KMgCrF6 in P-31c / ML-r2SCAN+U / mean electron mass 35 m_e
GaLi11Cs6Ge3O16 in #12 / ML-r²SCAN / mean electron mass 0.48 m_e